# Learned estimates of DFT results for real and hypothetical materials (not simulated directly)

[ML-HSE06] Na3PaGe2S6 (space group C2/m), Ge vacancy (remark: further charges may be stable): acceptor level (0/-) above E_v = 0.31 eV
[ML-r2SCAN with HSE06 band edges] triclinic Hg2P2O7·2H2O (space group P-1, #2), Sn_Hg center (remark: further charges may be stable): acceptor level (0/-) above E_v = 3.49 eV
[ML-r2SCAN+rVV10 with HSE06 band edges] CdSr3Se4 (space group P-4m2), Se on Sr's site (remark: further charges may be stable): acceptor level (0/-) above E_v = 1.65 eV
[ML-HSE06] BaZn2O3 (space group Immm), As on O's site (remark: further charges may be stable): acceptor level (0/-) above E_v = 1.63 eV
[ML-r2SCAN with HSE06 band edges] kesterite Cu2BeSnS4, V_Be center (remark: further charges may be stable): acceptor level (0/-) above E_v = 0.23 eV
[ML-HSE06] orthorhombic ZnGeN2 (space group Pna21, #33), N_i center (remark: further charges may be stable): acceptor level (0/-) above E_v = 2.71 eV
[ML-r2SCAN+rVV10 with HSE06 band edges] monoclinic Na3AlS3 (space group P21/c, #14), V_S center (remark: further charges may be stable): acceptor level (0/-) above E_v = 4.22 eV
[ML-DD-RSH-CAM] monoclinic ordered CaSe0.2S0.8 (space group C2/m, #12), Na_Ca center (remark: further charges may be stable): acceptor level (0/-) above E_v = 0.56 eV